Estimated by a model fitted to DFT

According to ML-r²SCAN+rVV10, the P6₃/mmc Sr(101̄0)/C2/m Nb₂Se(001) interface has a work of separation of 1.29 J/m².